These calculated values have been blurred a little, so none is exact.

Our approximate hybrid DFT (HSE06) estimate of the energy of segregation from the germanium interior to the interface for Tl replacing Ge or Si at the interface between Ge and the Si(110) substrate (at a coverage of 1.59 × 10¹⁴ atoms cm⁻²) is 0.04 eV.
Our approximate DFT (r2SCAN) estimate of the dopant energy at the interface relative to that in bulk In0.5Al0.5As for the Mn-for-Al or Mn-for-In substitution at the heterointerface of In0.5Al0.5As on (001)-oriented InP (at a coverage of 1.43 × 10¹⁴ atoms cm⁻²) is 0.0 eV.
The approximate hybrid DFT (HSE06) prediction for the dopant energy at the interface relative to that in bulk In0.5Ga0.5As of Sn replacing Al, Ga or In at the interface of In0.5Al0.5As grown on (001) In0.5Ga0.5As (at a coverage of 1.44 × 10¹⁴ atoms cm⁻²) is about 0.02 eV.
Question: For Sn in place of Ge or Si at the interface of Ge on Si(110) (0.8×10¹⁴ per cm²), what is the energy of segregation from the silicon interior to the interface in approximate DFT (r2SCAN)? Answer: -0.04 eV.
For reference, the approximate hybrid DFT (HSE06) dopant energy at the interface relative to that in bulk Al0.5Ga0.5As for the Ge-for-Al or Ge-for-Ga substitution at the heterointerface of Al0.5Ga0.5As on (001)-oriented GaAs (at a coverage of 1.56 × 10¹⁴ atoms cm⁻²) is about 0.04 eV.
Within approximate hybrid DFT (HSE06), the dopant energy at the interface relative to that in bulk GaN for the Cd-for-Al or Cd-for-Ga substitution at the heterointerface of Al0.25Ga0.75N on (0001)-oriented GaN (at a coverage of 2.85 × 10¹⁴ atoms cm⁻²) comes to about -0.1 eV.
The approximate DFT (r2SCAN) prediction for the dopant energy at the interface relative to that in bulk GaN of Sb in place of N at the interface of In0.25Ga0.75N on GaN(0001) (2.85×10¹⁴ per cm²) is about -0.57 eV.
For the Cd-for-Al or Cd-for-Ga substitution at the heterointerface of Al0.25Ga0.75As on (001)-oriented GaAs (at a coverage of 1.56 × 10¹⁴ atoms cm⁻²), the approximate DFT (r2SCAN) dopant energy at the interface relative to that in bulk Al0.25Ga0.75As is -0.05 eV.
Within the approximate hybrid DFT (HSE06) approximation, the dopant energy at the interface relative to that in bulk GaN for the Fe-for-Ga or Fe-for-In substitution at the heterointerface of In0.25Ga0.75N on (0001)-oriented GaN (at a coverage of 2.85 × 10¹⁴ atoms cm⁻²) (remark: a nearly equal site gives another shift) takes the value -0.02 eV.
